Estimates for ideal, clean interfaces

GdAlO3 (001) (Pnma)/HfO2 (001) (P42/nmc) junction / ML-predicted r2SCAN+rVV10 / work of separation (WoS): 1.8 J/m^2
Nb2AlC (0001) (P63/mmc)/Y5Si3 (0001) (P63/mcm) junction / ML-predicted r2SCAN+rVV10 / work of separation (WoS): 3.4 J/m^2
Fm-3m Rh(100) on Pnma GdScO3(100) / ML-predicted r2SCAN+rVV10 (remark: this method failed a lab check: work of separation) / work of separation (WoS): 2.2 J/m^2
Cu (100) (Fm-3m)/Ag2BaGeS4 (100) (I-42m) junction / ML-predicted r2SCAN+rVV10 (remark: this method failed a lab check: work of separation) / work of separation (WoS): 1.3 J/m^2
TaN (11-20) (P-62m)/WN (10-10) (P-6m2) junction / ML-predicted r2SCAN+rVV10 / work of separation (WoS): 2.2 J/m^2
Ga2AsP (100) (P-4m2) [zincblende (110)]/TiO2 (101) (P42/mnm) junction / ML-predicted r2SCAN+rVV10 / work of separation (WoS): 0.6 J/m^2
AlAs (110) (F-43m)/LaScO3 (100) (Pnma) junction / ML-predicted r2SCAN+rVV10 / work of separation (WoS): 1.9 J/m^2
P-6m2 WC(10-10) on P63/mmc NbSe2(0001) / ML-predicted r2SCAN+rVV10 / work of separation (WoS): 0.7 J/m^2